Estimates, from a fitted model

Nominal ML-estimated longitudinal sound velocity of Na0.968Ca0.03Al0.97Mg0.032Si2O6: 9 km s⁻¹